According to ML-RPBE, a Mg$_{3}$Au$_{4}$Ga(100) slab (P4/mmm) has a CO adsorption energy using the revised PBE functional of Hammer, Hansen and Nørskov of -0.13 eV.
At the ML-HSE06 level, amorphous Ge14Si25Se56Te5 (remark: a learned potential made the glass) shows a predicted band gap E$_{g}$ excluding band-tail states of 2.44 eV.
According to ML-r2SCAN+rVV10, fcc Ni(100) grown on rhombohedral Ba$_{2}$NF(10$\bar{1}$4) (remark: this method failed a lab check) has an interface separation energy of 1.62 J/m^2.
According to ML-r2SCAN, the Rb–Po antisite pair in Rb$_{3}$NbPo$_{4}$ (C2) (charge: 0) has a ΔE for site exchange of a nearby atom pair of 2.23 eV.
At the ML-r2SCAN level, the Au$_{5}$Sn/Ge(110) interface shows a specific interface energy γ$_{i}$ of 0.37 J/m^2.
According to ML-r2SCAN+rVV10, MgAl$_{2}$TeSe$_{3}$ (P1) has an isotropic average of the lattice thermal conductivity tensor at room temperature without isotopic disorder (phonon Boltzmann equation, r2SCAN meta-GGA) of 7.2 W m-1 K-1.
At the ML-r2SCAN level, RbAl(SeO4)2 (C2/m) shows an effective mass (holes) of 2.89 m₀.
At the ML model of a learned potential level, Mg-doped SiO$_{2}$ glass (14 cation % Mg) shows a mass density of 2.26 g/cm³.
According to ML-r2SCAN+U+rVV10, Mg$_{12}$Mn$_{2}$VO$_{15}$ (I4/m) (T = 300 K) has an isotopically pure lattice thermal conductivity of 25.3 W m-1 K-1.
According to ML-RPBE, the (0001) hexagonal Ga2PdZnTe5 surface (P6_3/mmc, no. 194) has a CO adsorption energy using the revised PBE functional of Hammer, Hansen and Nørskov of 0.01 eV.
According to ML-r2SCAN with HSE06 band edges, the LaSi/O-terminated diamond(110) interface (remark: this method failed a lab check) has an electron Schottky barrier of 2.69 eV.
At the ML-r2SCAN with hybrid band edges level, the amorphous Hf$_{0.7}$Sc$_{0.3}$O$_{1.59}$N$_{0.18}$/MoS$_{2}$ monolayer insulator-semiconductor interface (remark: a learned potential made the glass; this method failed a lab check) shows a conduction-edge offset (Hf$_{0.7}$Sc$_{0.3}$O$_{1.59}$N$_{0.18}$ minus MoS$_{2}$) of 2.33 eV.
At the ML-r2SCAN and r2SCAN+rVV10 level, Lu(OH)$_{2}$Br (P2$_{1}$/m) shows an optical dielectric constant of 3.61.
At the ML-r2SCAN+rVV10 with HSE06 band edges level, R-3m HgIn(11-20) on R-3m Bi2Te2Se(0001) (remark: this method failed a lab check) shows an electron Schottky barrier of -0.85 eV.
According to ML-r2SCAN+rVV10, TcI$_{3}$ in bilayer form (remark: this method failed a lab check) has a separation work of 0.237 J/m^2.
At the ML-r2SCAN+U level, Sr$_{3}$YFe$_{2}$Li$_{9}$ (P$\bar{3}$m1) shows a shear modulus of 8.4 GPa.
At the ML model of a dielectric-dependent hybrid + SOC level, the YGa$_{x}$Sc$_{1-x}$O$_{3}$ (x = 0.75)/LaAl$_{x}$Ga$_{1-x}$O$_{3}$ (x = 0.75) heterojunction on YGa$_{0.75}$Sc$_{0.25}$O$_{3}$(001) (remark: this method failed a lab check) shows a conduction band offset E$_{c}$(LaAl$_{0.75}$Ga$_{0.25}$O$_{3}$) − E$_{c}$(YGa$_{0.75}$Sc$_{0.25}$O$_{3}$) of -0.69 eV.
At the ML-HSE06 level, a BaSeO$_{3}$(011) slab (Pnma) (from the bulk band edges) shows an IP of 6.25 eV.
According to ML-HSE06, the (010) surface of Gd2MgHfO6 (P21/m) (from the bulk band edges) has an IP of 6.04 eV.
According to ML-r2SCAN and r2SCAN+rVV10, Rb$_{2}$LiVS$_{4}$ (Fddd) has a static ε$_{r}$ of 6.7.
At the ML-r2SCAN level, CaIrAuGa2 (P4/nmm) shows a shear modulus of 23.6 GPa.
According to ML-r2SCAN, the dilute limit of Ga doping in Ir (Fm$\bar{3}$m) has a solution energy referenced to the solute's elemental chemical potential of -0.46 eV.
At the ML-r2SCAN+D4 level, the (10-1) surface of BiAsO3 (P21/c) shows an IP of 5.53 eV.
According to ML-r2SCAN+rVV10, Pm-3m YB6(110) on P-3m1 AgScSe2(0001), fit 3 (remark: this method failed a lab check) has an interface separation energy of 1.43 J/m^2.